Surrogate-model predictions

Task: estimate the estimated r2SCAN+rVV10 result for V₃Si (110) [Pm-3n] on top of Ti₂O (10-10) [P-3m1].
Answer: work of separation W_sep 4.89 J/m^2